# Surrogate-model predictions (not simulated directly)

* ZnAlSbTe [R3m, rhombohedral], Li substituting for Zn: ML-HSE (remark: further charges may be stable) (0/−1) level relative to the valence band maximum 0.0 eV
* Li2PaCdGeF12 [Cmc2_1, orthorhombic], Al substituting for Ge: ML-r²SCAN with HSE06 band edges (remark: further charges may be stable) (0/−1) level relative to the valence band maximum 1.8 eV
* hexagonal tungsten bronze-type AlF3, Cu in an interstitial position: ML-r²SCAN with HSE06 band edges (remark: further charges may be stable) (0/−1) level relative to the valence band maximum 8.4 eV
* Mg2V2O7 [P2_1/c, monoclinic], Cr substituting for vanadium: ML-HSE (remark: further charges may be stable) (0/−1) level relative to the valence band maximum 3.4 eV
* Sr7GeN6 [Pbcn, orthorhombic], In substituting for Ge: ML-r²SCAN with HSE06 band edges (remark: further charges may be stable) (0/−1) level relative to the valence band maximum 0.7 eV
* ordered CaSn0.5Si0.5P2 [I-4, tetragonal], P vacancy defect: ML-r²SCAN with HSE06 band edges (remark: further charges may be stable) (0/−1) level relative to the valence band maximum 1.4 eV
* InS [P-6m2, hexagonal], In vacancy defect: ML-r²SCAN+rVV10 with HSE06 band edges (remark: further charges may be stable) (0/−1) level relative to the valence band maximum 0.3 eV
* Ca2Sb2S5 [P2_1/c, monoclinic], Sb-on-S antisite defect: ML-r²SCAN+rVV10 with HSE06 band edges (remark: further charges may be stable) (0/−1) level relative to the valence band maximum 0.9 eV
* ZnP2O6 [C2/c, monoclinic], Ga substituting for Zn: ML-HSE (remark: further charges may be stable) (0/−1) level relative to the valence band maximum 5.8 eV
* ordered Hf0.5Zr0.5O2 [P2_1, monoclinic], C substituting for O: ML-HSE (remark: further charges may be stable) (0/−1) level relative to the valence band maximum 3.1 eV
* Li2TlPS4 [I-42m, tetragonal], S vacancy defect: ML-r²SCAN with HSE06 band edges (remark: further charges may be stable) (0/−1) level relative to the valence band maximum 2.4 eV
* Fr2RbAgF6 [Fm-3m, cubic], F-on-Fr antisite defect: ML-HSE (remark: further charges may be stable) (0/−1) level relative to the valence band maximum 2.1 eV
* ReI3 [P2_1/m, monoclinic], O substituting for I: ML-r²SCAN+rVV10 with HSE06 band edges (remark: further charges may be stable) (0/−1) level relative to the valence band maximum 1.0 eV
* FePS [P21/c], N on S's site: ML-r²SCAN with HSE06 band edges (remark: further charges may be stable) (0/−1) level relative to the valence band maximum 0.8 eV
* BAs [F-43m, cubic], H in an interstitial position: ML-HSE (remark: further charges may be stable) (0/−1) level relative to the valence band maximum 1.1 eV
* AlSi3N5 [P6_3, hexagonal], C substituting for Al: ML-r²SCAN with HSE06 band edges (remark: further charges may be stable) (0/−1) level relative to the valence band maximum 3.7 eV
* NiBa3O4 [Cm, monoclinic], N substituting for O: ML-HSE (remark: further charges may be stable) (0/−1) level relative to the valence band maximum 1.8 eV
* sperrylite (PtAs2), Zn substituting for As: ML-r²SCAN with HSE06 band edges (remark: further charges may be stable) (0/−1) level relative to the valence band maximum 0.0 eV
* ordered Mg0.75Zn0.25S [P-43m, cubic], vanadium substituting for Mg: ML-r²SCAN+rVV10 with HSE06 band edges (remark: further charges may be stable) (0/−1) level relative to the valence band maximum 4.2 eV
* ZnIn2F8 [Fmm2, orthorhombic], In-on-Zn antisite defect: ML-r²SCAN with HSE06 band edges (remark: further charges may be stable) (0/−1) level relative to the valence band maximum 5.3 eV
* TmAgSe2 [P2_12_12_1, orthorhombic], Sc substituting for Tm: ML-r²SCAN with HSE06 band edges (remark: further charges may be stable; 4f levels left out) (0/−1) level relative to the valence band maximum 2.0 eV
* BeTe [R3m, rhombohedral], H in an interstitial position: ML-r²SCAN+rVV10 with HSE06 band edges (remark: further charges may be stable) (0/−1) level relative to the valence band maximum 0.7 eV
* Ca2GeTe4 [Pnma, orthorhombic], Ge self-interstitial: ML-r²SCAN with HSE06 band edges (remark: further charges may be stable) (0/−1) level relative to the valence band maximum 1.4 eV
* ReAlGe [Cmcm, orthorhombic], H in an interstitial position: ML-HSE (remark: further charges may be stable) (0/−1) level relative to the valence band maximum 0.7 eV
* ScTa2BiS2O6 [P2/c, monoclinic], O vacancy defect: ML-HSE (remark: further charges may be stable) (0/−1) level relative to the valence band maximum 2.3 eV
* Li2MgSnS4 [I-4, tetragonal], Li vacancy defect: ML-r²SCAN with HSE06 band edges (remark: further charges may be stable) (0/−1) level relative to the valence band maximum 1.1 eV
* Ba3Zr2S7 [I4/mmm, tetragonal], S-on-Zr antisite defect: ML-r²SCAN+rVV10 with HSE06 band edges (remark: further charges may be stable) (0/−1) level relative to the valence band maximum 1.1 eV
* CsAs2Se3 [Pnma, orthorhombic], N substituting for Se: ML-r²SCAN+rVV10 with HSE06 band edges (remark: further charges may be stable) (0/−1) level relative to the valence band maximum 0.6 eV
* La3InO6 [Cmc21], N on O's site: ML-r²SCAN with HSE06 band edges (remark: further charges may be stable) (0/−1) level relative to the valence band maximum 2.1 eV
* Bi4Te3Se3 [R3m], Sn on Bi's site: ML-r²SCAN with HSE06 band edges (remark: further charges may be stable) (0/−1) level relative to the valence band maximum 0.1 eV
* Dy3CuGeSe7 [P6_3, hexagonal], Pd substituting for Ge: ML-r²SCAN with HSE06 band edges (remark: further charges may be stable; 4f levels left out) (0/−1) level relative to the valence band maximum 0.9 eV
* Ba2ZnN2 [I4/mmm, tetragonal], Ga substituting for Zn: ML-r²SCAN with HSE06 band edges (remark: further charges may be stable) (0/−1) level relative to the valence band maximum 1.0 eV